A fitted model's guesses.

Zn(10-10)/1L ZrSe₃ by ML-r²SCAN+rVV10 with HSE06 band edges (remark: this method failed a lab check) -> n-type Schottky barrier 0.4 eV
ordered Sn₀.₂₅Ge₀.₇₅O₂ [Immm, No. 71], chlorine atom occupying an oxygen lattice site by ML-r²SCAN with HSE06 band edges (remark: further charges may be stable) -> E(0/-) - E_VBM 3.5 eV
LiSrVO₄ [I-4, No. 82] by ML-r²SCAN (remark: without LO-TO splitting) -> highest phonon wavenumber at q = 0 (without LO–TO splitting) 876 1/cm
interface between Ta₂Co and H-terminated diamond(111) by ML-r²SCAN with HSE06 band edges (remark: this method failed a lab check) -> n-type Schottky barrier 4.4 eV
Rb₂LiCrF₆ [Ccce, No. 68] by ML-r²SCAN+U and HSE06 -> static k value 6.5
EuGeRuO₆ [P312, No. 149] by ML-r²SCAN -> predicted energy band gap 0.2 eV
Ni2Pd [Pnma], (013) surface by ML-r²SCAN -> Ead of H using r²SCAN -0.5 eV
Pm-3m CsAu(110) on Fm-3m CaF2(111) by ML-r²SCAN+rVV10 with HSE06 band edges -> valence band offset of the film with respect to the substrate 5.6 eV
CrB [R-3m, No. 166], (10-14) surface plane by ML-r²SCAN -> work function φ 4.8 eV
Ba₅Ru₃O₁₂ [Pnma, No. 62], Baᵢ diffusion, ion charge: 2, path: the easiest by ML-HSE06 on a learned potential's paths -> migration energy 0.7 eV
junction between PbTiO₃ and SrₓPb₁₋ₓSnO₃ (x = 0.5), coherently strained to (001)-oriented Sr₀.₅Pb₀.₅Sn₀.₅Ti₀.₅O₃ by an ML model of a dielectric-dependent hybrid with spin–orbit coupling (remark: this method failed a lab check) -> conduction band offset of the second layer with respect to the first layer 0.4 eV
Cs₂Ti(PO₄)₂ [P-3, No. 147] by ML-r²SCAN -> effective hole mass 12 m0
Ho2OSe2 [P1], Sc on Ho's site by an ML model of the study of a defect (r²SCAN, against HSE06's band edges) (remark: further charges may be stable) -> formation energy of the defect with the Fermi level at mid-gap, under growth conditions that favour it 0.2 eV
amorphous Si21As6Se73 by ML-r²SCAN+D3 (remark: a learned potential made the glass) -> formation energy -0.2 eV atom⁻¹
Sr₂TmInSe₅ [Cmc2₁, No. 36] by ML-r²SCAN+rVV10 -> compression modulus 45 GPa
Nd₂ReIr₂ [Fd-3m, No. 227] by ML-r²SCAN -> Drude plasma frequency 2.9 eV
RaCuSeF [P4/nmm, No. 129], selenium antisite on the fluorine site by ML-HSE (remark: further charges may be stable) -> E(0/-) - E_VBM 0.1 eV
VNi₃(101)/Ba₂ZrO₄(001) by ML-r²SCAN+rVV10 with HSE06 band edges (remark: this method failed a lab check) -> n-type Schottky barrier 0.4 eV
Cs₂PtCl₄ [P4/mmm, No. 123], (1 1 0) surface plane, from the bulk band edges by ML-HSE -> E_vac − E_VBM 5.2 eV
Sc₄Ti₃O₁₂ [Pc, No. 7], (0 1 0) surface plane by ML-r²SCAN -> surface energy σ 1.3 J/m²
CuGaS₂(110)/Ga₂Se₃(010) interface by ML-r²SCAN+rVV10 (remark: this method failed a lab check) -> work per unit area to separate the interface into two free surfaces 1.1 J/m²
Dy₄Cr₃Ge₂Se₆ [P1, No. 1] by ML-r²SCAN -> elastic shear modulus 39 GPa
interface between TaN and ZnSe(110) by ML-r²SCAN -> interfacial energy -0.5 J/m²
Li₈PbO₆ [R-3, No. 148], manganese atom occupying a lithium lattice site by ML-r²SCAN with HSE06 band edges (remark: further charges may be stable) -> E(0/-) - E_VBM 3.5 eV